Crystal  Space group  Case  Functional  Remark  Result
Ag(111)/LiTaO3(10−10) stack  -  -  ML-r²SCAN+rVV10  this method failed a lab check  interfacial cleavage energy 0.62 J m-2
Li4Sb3S  Cmmm  -  ML-r2SCAN  -  intrinsic resistivity at 300 K 25.4 μΩ-cm
Zn2GeSiP4  I-4  point defect Si_Zn  ML-r²SCAN with HSE06 band edges  further charges may be stable  ε(+1/0) − Ev 1.62 eV
Zn4TiAl4  I4/mmm  -  ML-r2SCAN  -  bulk modulus B0 98 GPa
Rb2LiCdBr5  Cmc21  -  ML-r²SCAN+rVV10  -  formation energy -1.63 eV/atom
Sc2Si2O7  C2/m  neutral Sc vacancy, Sc-rich  ML-r2SCAN  -  formation enthalpy 15.48 eV
HfZrSc2NiIr  P4mm  (111) surface  ML-r2SCAN  -  work function 3.55 eV
Zr3Ge2SiN  R-3m  -  ML-r2SCAN  -  estimated electronic band gap 0.00 eV
CuZn on InAlAs2(001)  -  -  ML-r²SCAN with HSE06 band edges  this method failed a lab check  n-type barrier height 0.60 eV
Ra4Sr6Al6O19  Im-3  -  ML-HSE06  -  electronic part of the relative permittivity (εel) 3.14
In0.125Al0.75Ga0.125N/Al0.75Ga0.25N on GaN(0001)  -  -  ML-HSE06 with spin–orbit coupling  this method failed a lab check  VBO (In0.125Al0.75Ga0.125N − Al0.75Ga0.25N) 0.04 eV
cubic AlAs(110)/hexagonal ZnO(11-20) stack  -  -  ML-r²SCAN+rVV10  this method failed a lab check  work of separation (WoS) 1.36 J m-2